Approximate values from a learned model for real and hypothetical materials:

Compound  Space group  Method  Hyperbolic window width [eV]
Ca2Ir4Ge3Y  P-4m2, no. 115  ML-r2SCAN  0.000
InSn3  P2_1/m, no. 11  ML-r2SCAN  0.000
YSc2Au4  Immm, no. 71  ML-r2SCAN  0.000
Ti5Mn4In  P4/mmm, no. 123  ML-r2SCAN  0.000
Ta3AlC4  Immm, no. 71  ML-r2SCAN  0.000
ZrRhPtGa  I-4m2, no. 119  ML-r2SCAN  0.000
Sr2Pd4InSn3  P-4m2  ML-r2SCAN  0.000
YHf2Ag  Pmma, no. 51  ML-r2SCAN  0.000
Sr5AgAu2  I4/mcm  ML-r2SCAN  0.000
CaPd9Fe2  P4/mmm  ML-r2SCAN  0.000
Ge3S2Ga8  Cmmm  ML-r2SCAN  0.000
Ca2La2Cr2Si5  C2/m  ML-r2SCAN  0.000
Ca2MnMgC  P4/mmm  ML-r2SCAN  0.000
Ho2OsB6  Pbam  ML-r2SCAN  0.000
Sc6SiTe3S2  C2/m  ML-r2SCAN+rVV10  0.466
Mg2Tl5Rh3Pb4  P-3m1, no. 164  ML-r2SCAN  0.000
Sr2AgIn3  Cm, no. 8  ML-r2SCAN  0.000
Pd6In2Al  P42/mnm  ML-r2SCAN  0.000
YAg2Ga5  Immm  ML-r2SCAN  0.000
Sr6Mn4In3Mo2Ir3C7  P4mm  ML-r2SCAN  0.007
Na2Ti6Cu2Se2O3  P2, no. 3  ML-r2SCAN  0.055
Sr3Ca2Al  Immm, no. 71  ML-r2SCAN  0.000
La5PdGe2  Pbam  ML-r2SCAN  0.000
Sc3Bi5Se4O  R3m  ML-r2SCAN+rVV10  0.350
K2AlSb2  Ibam  ML-r2SCAN+rVV10  0.487
Mg2Sc2InIr2Au9  C2/m, no. 12  ML-r2SCAN  0.000
Hf3CrGa12  P4/mmm, no. 123  ML-r2SCAN  0.000
Ta2Pt2Cu2InAl  P-4m2, no. 115  ML-r2SCAN  0.000
TmNbMo6  Amm2, no. 38  ML-r2SCAN  0.000
In8Cu2Sn3Bi  R-3m  ML-r2SCAN+rVV10  0.000
Ca6PdPt7Rh4Au15  I4/m, no. 87  ML-r2SCAN  0.000
SmRhAu  P-62m  ML-r2SCAN  0.000